Machine-learning estimates, not calculations

Crystal & Method & Remark & W_sep [J/m²] \\
\hline
Zn(0001) on C(111) (diamond structure) & estimated r2SCAN+rVV10 & this method failed its lab check & 0.7 \\
film of cubic ScPt3(111) on SiO2(101) (I-42d) & estimated r2SCAN+rVV10 & this method failed a lab check: work of separation & 2.3 \\
P63/mmc ZrNi3(10-10) on Pmmn Cu3Al(021) & estimated r2SCAN+rVV10 & - & 4.2 \\
RuAl(110) bonded to scheelite-structured CaMoO4(112) & estimated r2SCAN+rVV10 & this method failed a lab check: a work of adhesion's change between two substrates & 0.9 \\
film of cubic ZnAl2O4(110) on orthorhombic Sr2Nb2O7(010) & estimated r2SCAN+rVV10 & - & 1.2 \\
P213 RhSi(100) on P-6m2 ZrTe(11-20) & estimated r2SCAN+rVV10 & - & 1.9 \\
Pm-3m SrTiO3(110) on Fm-3m K2SiF6(110) & estimated r2SCAN+rVV10 & - & 0.5 \\
film of CsCl-type NdZn(110) on kesterite Cu2ZnSnS4(100) & estimated r2SCAN+rVV10 & this method failed a lab check: work of separation & 2.3 \\
film of orthorhombic YGe(001) on hexagonal Sc5Ge3(10-10) & estimated r2SCAN+rVV10 & - & 2.3 \\
film of bcc Na(100) on hexagonal SrAs(10-10) & estimated r2SCAN+rVV10 & this method failed a lab check: work of separation & 0.7 \\
film of rhombohedral Y2C(10-14) on A15 Nb3Au(100) & estimated r2SCAN+rVV10 & - & 2.9 \\
Pbam Ti9Se2(100) on Fm-3m TiC(100) & estimated r2SCAN+rVV10 & - & 3.8 \\